Within ML-r2SCAN+rVV10, silicon aluminum lanthanum oxynitride glass (Si$_{0.44}$Al$_{0.36}$La$_{0.2}$O$_{1.474}$N$_{0.164}$) (remark: a learned potential made the glass) is found to have a Young modulus of 97 GPa.